# A fitted model's guesses for materials that may not exist (not first-principles results)

With ML-DFT-HSE06, we obtain for NaIn4Mn2O4F9 [Cmc21] an estimated bandgap energy of 2.20 eV. Calculations on Te₁₅H₁₃BrO₃Si [P2₁] with ML-DFT-HSE06 yield an estimated bandgap energy of 1.41 eV. With ML-DFT-HSE06, we obtain for In₂CrF₈ [C2/m] an estimated bandgap energy of 1.46 eV. Calculations on TiV₂O₇ [R3̄] with ML-DFT-HSE06 yield an estimated bandgap energy of 3.45 eV.